Machine-learning estimates, not calculations

ML-estimated HSE06 hybrid DFT run on alpha-quartz SiO2 (P3221), As on Si's site next to Zn on Si's site finished: association energy (positive = bound) for EF at the CBM = -1.37 eV
ML-predicted HSE06 hybrid DFT run on InGaZnO4 (P2/m), N on O's site next to interstitial Co, an ordered alloy (remark: shallow levels aren't counted) finished: charge-state transition level (2+/+) referenced to the VBM = 1.39 eV
ML-estimated HSE06 hybrid DFT run on baddeleyite (ZrO2), O_i-Ga_Zr pair (remark: shallow levels aren't counted) finished: charge-state transition level (-/3-) under the CBM = 2.51 eV
ML-HSE06 hybrid DFT run on BN (No. 216), Li_i-Re_B pair (remark: shallow levels aren't counted) finished: charge-state transition level (0/-) referenced to the VBM = 5.11 eV
estimated HSE06 hybrid DFT run on rutile SnO2 (P42/mnm), S on O's site next to a vacancy of O finished: association energy (positive = bound) for S_O[4+] + V_O[2+] ⇌ (S_O–V_O)[6+] = -1.69 eV
ML-HSE06 hybrid DFT run on alpha-Al2O3, H_i-Si_O pair (remark: shallow levels aren't counted) finished: charge-state transition level (3+/+) under the CBM = 5.51 eV
ML-predicted HSE06 hybrid DFT run on HfZrO4 (Pc), Al on Hf's site next to Mn on Hf's site, an ordered alloy finished: association energy (positive = bound) for Al_Hf[-] + Mn_Hf[3-] ⇌ (Al_Hf–Mn_Hf)[4-] = -0.15 eV
ML-HSE06 hybrid DFT run on rhombohedral LaAlO3, Sr_La-Nb_Al pair (remark: shallow levels aren't counted) finished: charge-state transition level (+/0) referenced to the VBM = 3.9 eV
estimated HSE06 hybrid DFT run on β-Ga2O3, Zr_Ga-Sr_Ga pair finished: association energy (positive = bound) for Sr_Ga[-] + Zr_Ga[+] ⇌ (Sr_Ga–Zr_Ga)[0] = 0.5 eV
estimated HSE06 hybrid DFT run on zircon-type ZrSiO4, Hf_Si-Cu_Zr pair (remark: shallow levels aren't counted) finished: charge-state transition level (-/2-) referenced to the VBM = 2.13 eV
surrogate HSE06 hybrid DFT run on MgO (Fm-3m), interstitial Cu next to interstitial F finished: association energy (positive = bound) for EF at the CBM = 0.11 eV
surrogate HSE06 hybrid DFT run on beta-Si3N4 (P63/m), Ga on N's site next to Sr on Si's site (remark: shallow levels aren't counted) finished: charge-state transition level (-/2-) referenced to the VBM = 3.76 eV